Predictions of a model fitted to DFT for possibly hypothetical materials (not calculations).

## a-Al$_{0.47}$Mg$_{0.32}$Si$_{0.21}$O$_{1.445}$
ML-r2SCAN results
remark: a learned potential made the glass
zero-frequency dielectric constant: 7.8

## 2L-Np$_2$SbSe$_2$
ML-r²SCAN+rVV10 results
remark: this method failed a lab check
interfacial work of separation: 0.352 J m-2

## In$_6$Hf$_3$Zr$_6$N$_{13}$ [P2/m, No. 10]
ML-LDA results
modulus of rigidity: 59 GPa

## Hf(TeO3)2 [Pa-3]
ML-r²SCAN+rVV10 results
m$_e$*: 1.36 m₀

## Sb [R$\bar{3}$m, No. 166], dilute Mn dopant
ML-r²SCAN+rVV10 results
solution energy referenced to the solute's elemental chemical potential: 0.63 eV

## interface of GaAs$_{1-x}$Sb$_x$ (x = 0.625) with Al$_x$Ga$_{1-x}$Sb (x = 0.5) (substrate: GaSb(001))
ML-HSE06+SOC results
remark: this method failed a lab check
conduction band offset (Al$_{0.5}$Ga$_{0.5}$Sb relative to GaAs$_{0.375}$Sb$_{0.625}$): 0.77 eV

## ZnAl$_2$Te$_4$ [I$\bar{4}$, No. 82]
ML-r²SCAN+rVV10 results
bulk elastic modulus: 36.8 GPa

## W$_3$Al$_2$GeSi$_3$ [C2, No. 5], (201)-oriented surface
ML-r2SCAN results
work function Φ: 4.52 eV

## a-Ge$_{11}$Se$_{81}$Te$_8$
an ML model of a learned potential results
mass density (ρ): 4.21 g/cm3

## Fr3Cs3Al4H18 [P63/mmc]
ML-r2SCAN results
m$_e$*: 0.65 m₀

## a-La$_{19}$S$_{16}$Se$_{56}$Te$_9$
ML-r²SCAN with HSE06's shift results
remark: a learned potential made the glass; this method failed a lab check
predicted Tauc gap energy E$_T$: 1.52 eV

## BaPdZn$_2$ [Cmcm, No. 63], (100)-oriented surface
ML-r2SCAN results
work function Φ: 3.12 eV

## AlTe$_2$Se$_3$N$_4$ [Pm, No. 6], tellurium self-interstitial, at the allowed chemical potentials that minimize its formation energy
ML-r²SCAN+rVV10 with HSE06 band edges results
remark: further charges may be stable
formation energy (E$_F$ = E$_g$/2): 1.50 eV

## amorphous Sb26Se74
an ML model of a learned potential results
mass density (ρ): 4.98 g/cm3

## Ni(La) alloy at 600 K
ML-r2SCAN results
free energy of solute segregation to grain boundaries: -2.20 eV

## BaGdF5 [Immm]
ML-r2SCAN results
m$_h$*: 7.6 m₀

## GdMn$_2$Br [C2/m, No. 12]
ML-r2SCAN results
E$_f$: -0.64 eV per atom

## Cd(HF$_2$)$_2$ [Fddd, No. 70]
ML-HSE06 results
predicted energy gap: 7.08 eV

## interface of Ge with Si$_{0.5}$Ge$_{0.4375}$Sn$_{0.0625}$ (substrate: InP(001))
ML-HSE06+SOC results
remark: this method failed a lab check
valence band offset (Ge relative to Si$_{0.5}$Ge$_{0.4375}$Sn$_{0.0625}$): 0.27 eV

## Ca6In3GaFe2Co12 [P3m1]
ML-r2SCAN results
E$_f$: -0.03 eV per atom

## Ba2Ca2Sc2O [I4/mmm]
ML-r²SCAN+rVV10 results
modulus of rigidity: 12.2 GPa

## Hf (0001) [P6$_3$/mmc]/MgSc$_2$S$_4$ (100) [Fd$\bar{3}$m] Schottky contact
ML-r²SCAN+rVV10 with HSE06 band edges results
remark: this method failed a lab check
n-type Schottky barrier: 0.16 eV

## LiSc4B4O2N [Pbcm]
ML-HSE06 results
predicted energy gap: 0.00 eV

## Y$_2$Ni [Fd$\bar{3}$m, No. 227], neutral missing nickel atom, Ni-rich regime
ML-r2SCAN results
E$_f$: 0.99 eV

## SiO$_2$ (001) [I$\bar{4}$2d] deposited on CaMnO$_3$ (010) [Pnma]
ML-r²SCAN+rVV10 with HSE06 band edges results
valence band offset (SiO$_2$ relative to CaMnO$_3$): -1.42 eV

## CaZn$_2$P$_2$ (0001) [P$\bar{3}$m1]/GdVO$_4$ (110) [I4$_1$/amd] interface
ML-r²SCAN+rVV10 results
remark: this method failed a lab check
separation work: 0.53 J m-2

## TlCeAgS$_3$ [Cmcm, No. 63], fluorine substituting for sulfur
an ML model of the study of a defect (r²SCAN+rVV10, against HSE06's band edges) results
remark: further charges may be stable
defect formation enthalpy at mid-gap E$_F$ under the growth conditions most favourable to the defect: 0.87 eV

## interface of In$_{0.3125}$Al$_{0.625}$Ga$_{0.0625}$P with AlAs$_{1-x}$P$_x$ (x = 0.75) (substrate: GaAs(001))
ML-HSE06+SOC results
remark: this method failed a lab check
conduction band offset (AlAs$_{0.25}$P$_{0.75}$ relative to In$_{0.3125}$Al$_{0.625}$Ga$_{0.0625}$P): -0.23 eV

## KMgNbTe4 [P21/m]
ML-r²SCAN+rVV10 results
E$_f$: -0.78 eV per atom

## (H$_3$O)NH$_4$Ge$_2$I$_6$ [R3, No. 146]
ML-r²SCAN+rVV10 results
predicted energy gap: 1.77 eV

## Li2NiW2O8 [P-1]
ML-r²SCAN+U and HSE06 results
total (electronic + ionic) dielectric constant: 13.4

## Ba$_3$GeO [Pnma, No. 62], (111)-oriented surface
ML-r²SCAN+rVV10 results
IP: 1.90 eV